compound  method  remark  electron barrier [eV]
Fm-3m Al(110) on Pnma LaFeO3(100)  ML-r2SCAN+rVV10 with HSE06 band edges  this method failed a lab check  1.05